Estimates only: a machine-learned model predicted what each named method would give, and no value below is a calculation or measurement. Some random noise has been added.

Surrogate HSE06 hybrid DFT puts the binding energy (positive if they attract) (between neutral defects) for interstitial F next to interstitial Pd in zinc-blende SiGe (F-43m, an ordered alloy) at about 0.8 eV.
If surrogate HSE06 hybrid DFT is used for a vacancy decorated with three Zn on adjacent substitutional sites in α-Ge after capturing the Cu_i defect, the resulting interstitial trapping energy (energy before capture minus energy after, neutral charge states throughout) is 2.2 eV.
Density functional theory with surrogate HSE06 hybrid DFT puts the sequential binding energy (energy with which the preformed neutral cluster holds one further neutral interstitial) for Si containing the C interstitial attached to a monovacancy with two Zn substituted in its first shell at 4.6 eV.
If you need the binding energy of the complex for neutral defects (energy released on pairing) for the (Co$_\text{Si}$–Zn$_\text{i}$) defect complex in zinc-blende SiGe (ordered arrangement of the alloy atoms), surrogate HSE06 hybrid DFT gives 2.39 eV.
Surrogate HSE06 hybrid DFT pair binding energy (neutral defects, > 0 is attractive) for a Ta–Ta defect pair (Taᵢ–Taᵢ) in zinc-blende SiGe (#216, alloy with ordered site occupancy): 0.9 eV.
Next is a Cu–Cu defect pair (Cu$_{Si}$–Cu$_{Si}$) in zincblende Si$_{0.5}$Ge$_{0.5}$ (ordered alloy), where surrogate HSE06 hybrid DFT puts the binding energy for neutral pair from neutral constituents (isolated defects minus complex) at about 0.27 eV.
The binding energy of the complex (neutral defects, energy cost of separating the pair) obtained with surrogate HSE06 hybrid DFT for the complex formed by H replacing Si and the Co interstitial in zincblende Si0.5Ge0.5 (ordered alloy) is 2.8 eV.
Applied to a complex of one vacancy and three Se on adjoining lattice sites in Si after capturing an extra vanadium atom between lattice sites (remark: all defects neutral), surrogate HSE06 hybrid DFT gives the interstitial trapping energy as 1.4 eV.
Within the surrogate HSE06 hybrid DFT approximation, the binding energy of the complex for neutral pair from neutral constituents (energy released on pairing) for an Y–O defect pair (Y_Si–O_Ge) in zincblende Si0.5Ge0.5 (F-43m, alloy in an ordered configuration) takes the value 3.6 eV.
Q: What is the surrogate HSE06 hybrid DFT binding energy (positive if they attract) (between neutral defects) for Cd_Si–Cl_i in Si-I? A: about 1.41 eV.
